* BaCaLa6Bi4O17 [#8]: ML-r²SCAN electron effective mass along c 1.37 mₑ
* C10H7N3O [#2]: ML-r2SCAN+rVV10 electron effective mass along c 3.6 mₑ
* CsRbPbF6 [P312]: ML-r²SCAN electron effective mass along c 1.35 mₑ
* BaAu2F8 [I-4]: ML-r²SCAN electron effective mass along c 13.7 mₑ
* Ta3SBr4Cl3 [#156]: ML-r2SCAN+rVV10 electron effective mass along c 1.81 mₑ
* ZnCuAl2S4 [I-42m]: ML-r²SCAN electron effective mass along c 0.64 mₑ
* Bi3Mg2Ta3O14 [R-3m]: ML-r²SCAN electron effective mass along c 0.69 mₑ
* LiNiAlO4 [P4122]: ML-r2SCAN+U electron effective mass along c 3.2 mₑ
* ScAlGeO [#186]: ML-r²SCAN electron effective mass along c 1.80 mₑ
* lithium magnesium phosphate [#33]: ML-r²SCAN electron effective mass along c 0.54 mₑ
* cesium chromate [#79]: ML-r²SCAN electron effective mass along c 9.7 mₑ
* LiY4Ag3Ge8S24 [#9]: ML-r²SCAN electron effective mass along c 1.38 mₑ
* NH4CuP2O7 [#156]: ML-r2SCAN+U electron effective mass along c 12.3 mₑ
* BeS [P42/mnm]: ML-r²SCAN electron effective mass along c 0.50 mₑ
* K3CeBi2Se6 [#12]: ML-r2SCAN+rVV10 electron effective mass along c 2.46 mₑ
* Ag2Te3O8 [P21/c]: ML-r²SCAN electron effective mass along c 1.28 mₑ
* PbCa2O4 [#55]: ML-r²SCAN electron effective mass along c 0.38 mₑ
* NaRuTeO6 [#163]: ML-r²SCAN electron effective mass along c 19.2 mₑ
* Sr7SnN6 [Pbcn]: ML-r²SCAN electron effective mass along c 0.29 mₑ
* CsAsOBr4 [#5]: ML-r2SCAN+rVV10 electron effective mass along c 0.80 mₑ
* Ca2CeO4 [Pbam]: ML-r²SCAN electron effective mass along c 19.0 mₑ
* BeCu2Sn2Sb2S7 [Ama2]: ML-r²SCAN electron effective mass along c 0.69 mₑ
* Cs2K7Mg3PoBr19 [#9]: ML-r2SCAN+rVV10 electron effective mass along c 3.0 mₑ
* RbNpSe2 [#194]: ML-r2SCAN+rVV10 electron effective mass along c 0.73 mₑ
* CsKS [#62]: ML-r2SCAN+rVV10 electron effective mass along c 0.37 mₑ
* Tl6Se2S [#12]: ML-r2SCAN+rVV10 electron effective mass along c 0.237 mₑ
* La2GeO2Se3 [Pnma]: ML-r²SCAN electron effective mass along c 1.17 mₑ
* Li(NH3)Cl [C2/m]: ML-r2SCAN+rVV10 electron effective mass along c 0.48 mₑ
* KSe2Bi [#59]: ML-r2SCAN+rVV10 electron effective mass along c 1.77 mₑ
* EuY2Te4 [#62]: ML-r2SCAN+rVV10 electron effective mass along c 0.69 mₑ
* P3TeO9 [#9]: ML-r²SCAN electron effective mass along c 11.9 mₑ
* Mg5(VO4)3F [#176]: ML-r²SCAN electron effective mass along c 9.6 mₑ